ML estimates for real and hypothetical materials

ML-DFT-HSE06 run on YP3O9 in P1 finished: predicted band gap = 7.6 eV
ML-DFT-HSE06 run on Cs3Rb2MgBi2 intermetallic in R-3m finished: predicted band gap = 0.0 eV
ML-DFT-HSE06 run on manganese platinum chloride MnPtCl6 in P-31c finished: predicted band gap = 2.8 eV
ML-DD-r2SCANH run on TmTa2ZnPO10 in P-1 (remark: 4f levels left out) finished: predicted band gap = 6.5 eV
ML-DFT-HSE06 run on Cs3RbCd5PdS8 in P-1 finished: predicted band gap = 2.6 eV
ML-DFT-HSE06 run on nickel titanium sulfide Ni2TiS3 in P21/m finished: predicted band gap = 0.0 eV
ML-DFT-HSE06 run on Ti3O5F in C2/m finished: predicted band gap = 1.1 eV
ML-DFT-HSE06 run on GeVTe3 in R-3 finished: predicted band gap = 0.7 eV